Mn4In3Co3Ge2Ir6 (P-6m2) by ML-r²SCAN => lowest plasmon frequency 18 eV
CuZrSbO5 (Cc) by ML-r2SCAN shifted to the HSE06 gap => optical birefringence at 589 nm 0.20
MgBa4O8 (R-3m) by ML-r2SCAN+U and HSE06 => position of the strongest infrared absorption band 235 cm-1
PbVTe4 (C2/m) by ML-r²SCAN => paramagnetic Curie–Weiss temperature 114 K